Learned estimates of DFT results for possibly hypothetical materials (not simulated directly).

Task: estimate the ML-r2SCAN+rVV10 result for the Ti_P + P_Ti antisite pair in Ti6FeBi2P (C2) (charge: 0).
Answer: ΔE for site exchange of a nearby atom pair 2.41 eV

Task: estimate the ML-hybrid DFT (HSE06) result for CaAu2GeTe2S2 (C2).
Answer: ε_∞ 7.26